Machine-learning estimates, not calculations

crystal & theory & remark & work of separation [J/m²] \\
\hline
Pnnm RuSb2(110) on F-43m NbRuSb(100) & ML-predicted r2SCAN+rVV10 & - & 1.81 \\
Fm-3m Cu(111) on P21/m MoTe2(001) & ML-predicted r2SCAN+rVV10 & - & 1.16 \\
tetragonal Zr$_2$Si(211)/cubic SrF$_2$(111) interface & ML-predicted r2SCAN+rVV10 & this method failed a lab check: work of separation & 0.8 \\
L12 NbRh$_3$(110)/cubic Ag$_2$O(110) interface & ML-predicted r2SCAN+rVV10 & this method failed a lab check: work of separation & 3.89 \\
rhombohedral Ba$_2$NF(10$\bar{1}$4)/cubic Cu$_3$TaSe$_4$(100) interface & ML-predicted r2SCAN+rVV10 & - & 1.3 \\
Fd-3m HfMo2(110) on R-3m RbHoO2(10-14) & ML-predicted r2SCAN+rVV10 & this method failed a lab check: work of separation & 1.72 \\
film of Li(110) on lithium niobate-type LiTaO$_3$(10$\bar{1}$0) & ML-predicted r2SCAN+rVV10 & this method failed a lab check: a work of adhesion's change between two substrates & 1.49 \\
cubic ThN(100)/rhombohedral TlSbTe$_2$(11$\bar{2}$0) interface & ML-predicted r2SCAN+rVV10 & this method failed a lab check: work of separation & 1.38 \\